Task: estimate the ML-DFT (r2SCAN) result for Zn as a dilute alloying solute in Ga [I4/mmm].
Answer: solution enthalpy referenced to the pure solute element 0.2 eV